Predictions of a model fitted to DFT for real and hypothetical materials.

[ML-r²SCAN with hybrid band edges] Ge7Sn channel with an amorphous B0.8Mg0.2O1.4 dielectric (remark: a learned potential made the glass; this method failed a lab check): electron injection barrier = 4.58 eV
[ML-r²SCAN+rVV10] non-crystalline 95.8HfO2·4.2Lu2O3 (remark: a learned potential made the glass): formation energy = -3.74 eV/atom
[ML-r²SCAN+rVV10] Na3Rb6Cs3Sb3As (P-1): bulk modulus = 12.7 GPa
[ML-r²SCAN+rVV10] C9H9ClO3 (P21): electron effective mass = 6.5 m_e
[ML-HSE06] MoZnY2CaK3O10 (P312), yttrium-site vacancy (remark: further charges may be stable): (0/+) level relative to the valence band maximum = 0.94 eV
[ML-r²SCAN] Ru3CrP2 (Pmc21), (012) surface plane: surface formation energy = 2.08 J/m2
[ML-r²SCAN+rVV10] HfSiS/1L-MoSSe (Se side down): unrelaxed work of adhesion = 0.30 J/m2
[ML-HSE06 on a learned potential's paths] ordered InAs0.5P0.5 (P-4m2), indium diffusion via vacancies, ion charge: 3, path: the easiest: activation energy for migration = 1.56 eV
[ML-r²SCAN] Ir2UB2C (I4/mmm): bulk modulus = 252 GPa
[ML-r²SCAN with HSE06 band edges] Rb2Sr8Te9 (R-3m), Te on Sr's site (remark: further charges may be stable): (0/+) level relative to the valence band maximum = 0.45 eV
[ML-r²SCAN] Zn2SnGeN4 (Pmn21): electron effective mass = 0.141 m_e
[ML-r²SCAN] NbBe3Ce2K3N8 (Cc): hole effective mass m_p* = 4.3 m_e
[ML-r²SCAN+U] CoPrF6 (C2): bulk modulus = 54 GPa
[ML-r²SCAN] non-crystalline Si0.58Al0.42O1.172N0.412 (remark: a learned potential made the glass): formation energy = -2.43 eV/atom
[ML-r²SCAN] AlCaRbF6 (Imma): predicted band gap = 7.59 eV
[ML-r²SCAN] TmVO4 (I41/a): electron effective mass = 3.1 m_e